{"compound": "rhombohedral Hf10Th3Zn2", "space_group": "R3m, #160", "system": "(11-20) facet", "method": "ML-r2SCAN+rVV10", "surface energy γ [J/m^2]": 1.91}
{"compound": "La(001) on ZrO2(001) (baddeleyite structure)", "method": "ML-r2SCAN+rVV10", "remark": "this method failed a lab check", "reversible work per unit area to separate the interface into two free surfaces [J/m^2]": 1.90}